Machine-learning estimates, not calculations

At the ML-predicted r2SCAN+rVV10 level, the R3m NiS (11-20)/Fd-3m LaNi2 (110) interface shows a separation work of 3.22 J m⁻².

According to ML-predicted r2SCAN+rVV10, the P63/mmc Cd (0001)/C2/c GdNbO4 (110) interface (remark: this method failed a lab check: work of separation) has a separation work of 0.4 J m⁻².

According to ML-predicted r2SCAN+rVV10, the R-3c AlF3 (01-12)/P-4m2 CdZnTe2 (100) [zincblende (110)] interface has a separation work of 0.22 J m⁻².

According to ML-predicted r2SCAN+rVV10, Pm-3m BaSnO3(110) on Pnma CaSnO3(001) has a separation work of 3.18 J m⁻².

According to ML-predicted r2SCAN+rVV10, Fd-3m YIr2(100) on Fd-3m ZrMo2(110) has a separation work of 4.45 J m⁻².

According to ML-predicted r2SCAN+rVV10, Cd(0001) on Ti-ended Ti2AlC(0001) (211 MAX structure) (remark: this method has passed no lab check, and failed one on pairs that react) has an ideal work of separation (W_sep) of 3.11 J m⁻².

At the ML-predicted r2SCAN+rVV10 level, the P6/mmm AlB2 (0001)/Im-3m Nb (111) interface shows a separation work of 4.88 J m⁻².

According to ML-predicted r2SCAN+rVV10, the Pm-3m AuZn (100)/R32 Ni3Se2 (10-11) interface has a separation work of 1.58 J m⁻².

According to ML-predicted r2SCAN+rVV10, the P4/nmm HfSiS (001)/Cmcm VB (010) interface has a separation work of 2.28 J m⁻².

According to ML-predicted r2SCAN+rVV10, the Pnma TiSi (210)/Fm-3m Co (100) interface has a separation work of 4.56 J m⁻².

According to ML-predicted r2SCAN+rVV10, the Pm-3m FeCo (110)/I4/mmm Ba2ZnN2 (101) interface (remark: this method failed a lab check: work of separation) has a separation work of 0.75 J m⁻².

At the ML-predicted r2SCAN+rVV10 level, Pm-3m SmRh(110) on Pnnm RuSb2(010) (remark: this method failed a lab check: work of separation) shows a separation work of 2.1 J m⁻².

According to ML-predicted r2SCAN+rVV10, the C2/m ZnV2O6 (001)/Fd-3m Si (110) interface has a separation work of 0.84 J m⁻².

At the ML-predicted r2SCAN+rVV10 level, the Fm-3m VN (100)/Fm-3m NiO (100) interface (remark: this method failed a lab check: work of separation) shows a separation work of 2.88 J m⁻².

According to ML-predicted r2SCAN+rVV10, the Pm-3m FeRh (110)/Fm-3m SrSe (100) interface (remark: this method failed a lab check: work of separation) has a separation work of 1.41 J m⁻².

According to ML-predicted r2SCAN+rVV10, Pt3Sn(111) on YVO4(100) (zircon structure) (remark: this method failed a lab check: a work of adhesion's change between two substrates) has an ideal work of separation (W_sep) of 0.63 J m⁻².

At the ML-predicted r2SCAN+rVV10 level, the Fm-3m Rh2P (111)/R-3m Sb2Te2Se (0001) interface (remark: this method failed a lab check: work of separation) shows a separation work of 1.01 J m⁻².

At the ML-predicted r2SCAN+rVV10 level, the Pm-3m LaMg (100)/Fd-3m LaPt2 (110) interface shows a separation work of 3.01 J m⁻².

According to ML-predicted r2SCAN+rVV10, the P4/mmm MnIr (112)/P-3m1 CaZn2P2 (0001) interface (remark: this method failed a lab check: work of separation) has a separation work of 2.47 J m⁻².

At the ML-predicted r2SCAN+rVV10 level, the P63mc AlN (0001)B/6H SiC (0001)B interface shows a separation work of 4.1 J m⁻².

At the ML-predicted r2SCAN+rVV10 level, the C2/m TaSb2 (10-1)/Pnma Sr2Si (100) interface (remark: this method failed a lab check: work of separation) shows a separation work of 1.4 J m⁻².

At the ML-predicted r2SCAN+rVV10 level, the I-42m Cu2HgSiTe4 (001)/I-42m Cu2CdGeTe4 (001) interface shows a separation work of 0.6 J m⁻².

According to ML-predicted r2SCAN+rVV10, the I-42m Cu2ZnGeS4 (001)/Fm-3m HoN (100) interface has a separation work of 1.01 J m⁻².

At the ML-predicted r2SCAN+rVV10 level, the P6/mmm NbAu2 (10-10)/F-43m BP (110) interface (remark: this method failed a lab check: work of separation) shows a separation work of 3.36 J m⁻².

According to ML-predicted r2SCAN+rVV10, the Fd-3m ZrW2 (111)/R-3 La4Ti3O12 (0001) interface (remark: this method failed a lab check: work of separation) has a separation work of 2.58 J m⁻².

According to ML-predicted r2SCAN+rVV10, P63/mmc Ti2GaN(10-10) on Immm Nb3B4(001) has a separation work of 3.6 J m⁻².

According to ML-predicted r2SCAN+rVV10, the Cmcm BaPd (010)/P63/mmc La (0001) interface has a separation work of 1.03 J m⁻².

According to ML-predicted r2SCAN+rVV10, the Fddd TiSi2 (001)/Fd-3m Ge (111) interface (remark: this method failed a lab check: work of separation) has a separation work of 1.91 J m⁻².

At the ML-predicted r2SCAN+rVV10 level, the Pnnm FeP2 (101)/Ibam SiSe2 (110) interface shows a separation work of 0.35 J m⁻².

According to ML-predicted r2SCAN+rVV10, P-3m1 Ta2C(0001) on P4/nmm TaMoN(001) has a separation work of 3.07 J m⁻².

According to ML-predicted r2SCAN+rVV10, the Re (0001)/B-terminated W2B (001) interface (remark: this method has passed no lab check, and failed one on pairs that react) has an ideal work of separation (W_sep) of 5.37 J m⁻².

At the ML-predicted r2SCAN+rVV10 level, Pnma NiGe(011) on P4/mmm TiAl(001) shows a separation work of 4.08 J m⁻².